Machine-learning estimates for real and hypothetical materials (not calculations)

TaFe4Te3Pd30 [P4/mmm] by ML-r2SCAN meta-GGA => lead of parallel spins over the best other order -4 meV per magnetic atom